Surrogate-model predictions (not simulated directly)

Compound, Space group, Theory, Estimated band gap [eV]
potassium copper protactinium sulfide KCuPaS3, Cmcm, an ML model of an optimally tuned hybrid with spin-orbit coupling, 2.40
AgZn2Te(BTe3), Pbca, ML-DFT-HSE06, 2.00